Surrogate-model predictions for possibly hypothetical materials.

Task: estimate the ML-DFT (r2SCAN) result for O in Co at 900 K.
Answer: intergranular segregation free energy -0.98 eV

Q: What does ML-DFT (r2SCAN) give for a full-Heusler Fe2MnGe(110) slab?
A: The γ_surf is 1.64 J m-2.

Q: What does ML-r2SCAN with HSE06 band edges give for the Rh vacancy in RhSbS3 (space group R-3) (in the growth environment that most promotes this defect) (remark: further charges may be stable)?
A: The formation energy (E_F = E_g/2) is 1.20 eV.

Q: What does ML-DFT (r2SCAN) give for a film of PtSi on diamond(110)?
A: The interface energy per unit area is 3.90 J m-2.

Q: What does ML-DFT (r2SCAN) give for a Nb4O5(100) slab (space group Cmmm)?
A: The γ_surf is 1.51 J m-2.

Task: estimate the ML-hybrid DFT (HSE06) result for N on O's site in InScO3 (space group C2/m) (remark: further charges may be stable).
Answer: (0/-) level relative to the valence band maximum 2.26 eV

Task: estimate the ML-r2SCAN+rVV10 result for glassy Zr49Se51 (remark: a learned potential made the glass).
Answer: mass density (ρ) 5.99 g cm⁻³

Task: estimate the ML-RPBE result for a ScZr14Ta(311) slab (space group Amm2).
Answer: RPBE adsorption energy of H -1.03 eV

Q: What does ML-r2SCAN+rVV10 with HSE06 band edges give for a cubic SrO(100)/cubic GaP(110) junction?
A: The band offset VBM(SrO) − VBM(GaP) is -1.16 eV.

Task: estimate the ML-r2SCAN+rVV10 with HSE06 band edges result for a cubic NaI(100)/hexagonal MoTe2(0001) junction, coincidence cell 2.
Answer: band offset VBM(NaI) − VBM(MoTe2) -1.08 eV

Q: What does ML-r2SCAN+rVV10 give for anti-CdI2-type Ta2C(0001) covered by K(110) (remark: this method failed a lab check)?
A: The reversible work per unit area to separate the interface into two free surfaces is 1.20 J m-2.

Q: What does an ML model of a dielectric-dependent hybrid+SOC give for the interface of LaAlxSc1−xO3 (x = 0.75) with BiAlO3 grown on La0.5Bi0.5Ga0.75In0.25O3(001) (remark: this method failed a lab check)?
A: The band offset CBM(BiAlO3) − CBM(LaAl0.75Sc0.25O3) is -2.39 eV.

Task: estimate the ML-DFT (r2SCAN) result for CaPdAu (space group I4mm).
Answer: Drude plasma frequency 5.19 eV

Q: What does ML-DFT (r2SCAN) give for a film of MoN on Ga2AsP(110)?
A: The interface energy per unit area is -1.98 J m-2.

Task: estimate the ML-r2SCAN+rVV10 result for C24H28Nd2O26 (space group P-1).
Answer: hole mass 9.8 m0

Task: estimate the ML-DFT (r2SCAN) result for glassy Si0.88Ba0.07Al0.05O0.762N0.762 (remark: a learned potential made the glass).
Answer: static dielectric constant 7.30